ML estimates for materials that may not exist (not simulated directly):

With ML-r²SCAN+U+rVV10, we obtain for K2NaFeO3 (010) in Cmme an ionization potential of 2.72 eV. With ML-DFT-r2SCAN, we obtain for the (10-12) surface of Bi2TeS2 in P3m1 an ionization potential of 5.33 eV. With ML-DFT-r2SCAN, we obtain for Ag3Sc3TiS8 (10-14) in R-3m an ionization potential of 5.71 eV. Calculations on Sr2InSb2F (100) in P42/mcm with ML-r²SCAN+rVV10 yield an ionization potential of 3.89 eV. With ML-DFT-r2SCAN, we obtain for AcMoO4 (011) in P21/c an ionization potential of 4.18 eV. Calculations on the (011) surface of BaSb2S4 in Cccm with ML-r²SCAN+rVV10 yield an ionization potential of 5.46 eV. With ML-DFT-r2SCAN, we obtain for AgYSe2 (101) in I41/amd an ionization potential of 5.14 eV. Calculations on Y3CrO6 (110) in Cmc21 with ML-DFT-r2SCAN yield an ionization potential of 3.52 eV. Calculations on LiIn(SiO3)2 (0001) in R-3 with ML-DFT-r2SCAN yield an ionization potential of 6.23 eV. Calculations on SiKF5 (001) in C2/c with ML-r²SCAN+U yield an ionization potential of 8.77 eV. Calculations on the (116) surface of Li4OCl2 in I4/mmm with ML-DFT-r2SCAN yield an ionization potential of 5.54 eV. Calculations on ZrGeTe4 (010) in Cmc21 with ML-r²SCAN+D4 yield an ionization potential of 4.76 eV. With ML-r²SCAN+rVV10, we obtain for C8H4B2S6 (21-2) in P21/c an ionization potential of 5.50 eV. Calculations on the (010) surface of Al4MgO9 in P2/c with ML-DFT-r2SCAN yield an ionization potential of 6.29 eV. With ML-DFT-r2SCAN, we obtain for Ca(BrO3)2 (331) in Fdd2 an ionization potential of 7.32 eV. With ML-r²SCAN+rVV10, we obtain for the (001) surface of Ti2Fe4GaAs in P4/mmm an ionization potential of 4.12 eV.